Source of all values: a machine-learned model estimating the named method's output, not calculations or measurements. Some random noise has been added.

Estimated binding energy (positive if they attract) (between neutral defects) for a complex of a Bi-for-Si substitution and a Pd-for-Si substitution in zinc-blende SiGe (F-43m, ordered alloy structure) (ML-estimated HSE06): about 1.4 eV.
In the ML-estimated r²SCAN description of interstitial Zn in the interfacial region of Sr/Ge(111) (remark: an idealized interface), the segregation energy (dopant energy at the best interface site minus that inside the semiconductor) is about -0.7 eV.
Result for the complex formed by interstitial fluorine and interstitial fluorine in ZB indium(III) phosphide, ML-estimated HSE06 level, Eb (positive if bound) for neutral defects: 0.67 eV.
For VH₂ (relaxed from COD 1538936) on Si(100) with the Sn-on-Si substitution at the interface (remark: an idealized interface), we find the ML-estimated r²SCAN dopant segregation energy (positive if the dopant prefers the semiconductor interior to every interface site) to be -0.3 eV.
What does ML-estimated r²SCAN give for the dopant segregation energy of the W/Si(100) heterointerface hosting one Ti atom in an interstitial position (remark: an idealized interface)? about -1.61 eV.
The binding energy (positive if they attract) (between neutral defects) that ML-estimated HSE06 assigns to interstitial Mn next to interstitial Sc in rutile GeO2 (P42/mnm) is about 0.12 eV.
ML-estimated HSE06 puts the binding energy for neutral defects (positive means attraction) for a vacancy of Te next to Na on Zn's site in ZnTe (F-43m) at about 2.6 eV.
In ML-estimated HSE06, the binding energy for neutral pair from neutral constituents (energy released on pairing) associated with Sb on N's site next to interstitial Fe in wurtzite AlN (P63mc) is 1.1 eV.
The pairing energy (neutral pair from neutral constituents, > 0 is attractive) obtained with ML-estimated HSE06 for a defect pair of Ni incorporated on the La sublattice and a La vacancy defect (NiLa–VLa) in rhombohedral perovskite lanthanum aluminate is about -0.25 eV.
Checked the ML-estimated HSE06 Eb for neutral pair from neutral constituents (positive means attraction) for the Sb_Ge–P_Ge center in zinc-blende GeSi (chemically ordered alloy) and got 0.4 eV.
ML-estimated r²SCAN | substitutional Bi on the Si site at the Yb/Si(100) interface (remark: an idealized interface) | minimum segregation energy (interface minus semiconductor interior, at the most favourable site) | -1.43 eV
For the Sb(0001)-on-KMgF₃(110) interface carrying a sheet density of 1.1e15 Cl atoms per cm² (remark: not checked against measurements), ML-estimated r²SCAN gives the relaxed work of adhesion as 0.0 J/m^2.
The value we adopt for the ML-estimated HSE06 complex binding energy (neutral defects, energy cost of separating the pair) of the Liᵢ-Si_Se associate in zinc-blende ZnSe is 2.3 eV.
